| Crystal | Symmetry | Method | Result |
|---|---|---|---|
| Ga₄TaNb₃O₁₆ | #3 | ML-r2SCAN, quasi-harmonic to first order | αV/3 at 300 K (r2SCAN) 6.0 10⁻⁶/K |
| Zr₅Sb₃ | #193 | ML-r2SCAN+rVV10, quasi-harmonic to first order | αV/3 at 300 K (r2SCAN) 9.3 10⁻⁶/K |
| V₉Cu₈Ag₃Mo₈C₁₂ | #35 | ML-r2SCAN, quasi-harmonic to first order | αV/3 at 300 K (r2SCAN) 8.0 10⁻⁶/K |
| Ce3Mn2Be6Sn7 | C2/c | ML-r2SCAN, quasi-harmonic to first order | αV/3 at 300 K (r2SCAN) 13.4 10⁻⁶/K |
| CaO3 | Aea2 | ML-r2SCAN, quasi-harmonic to first order | αV/3 at 300 K (r2SCAN) 13.5 10⁻⁶/K |
| Li3W3Mo4B20 | Imm2 | ML-r2SCAN, quasi-harmonic to first order | αV/3 at 300 K (r2SCAN) 5.6 10⁻⁶/K |
| BaPdZn₁₁ | #12 | ML-r2SCAN, quasi-harmonic to first order | αV/3 at 300 K (r2SCAN) 20.9 10⁻⁶/K |
| IrPd3 | P42/mnm | ML-r2SCAN meta-GGA | orientation-averaged linear expansion coefficient α(300 K) 10.2 10⁻⁶/K |
| MgMnNi2C | P4/mmm | ML-r2SCAN, quasi-harmonic to first order | αV/3 at 300 K (r2SCAN) 10.5 10⁻⁶/K |
| Ba₆Sr₉Al₅N₁₅ | #42 | ML-r2SCAN, quasi-harmonic to first order | αV/3 at 300 K (r2SCAN) 11.0 10⁻⁶/K |
| YbMnAsO₆ | #149 | ML-r2SCAN, quasi-harmonic to first order | αV/3 at 300 K (r2SCAN) 5.1 10⁻⁶/K |
| Ac₃SnC | #221 | ML-r2SCAN meta-GGA | orientation-averaged linear expansion coefficient α(300 K) 9.1 10⁻⁶/K |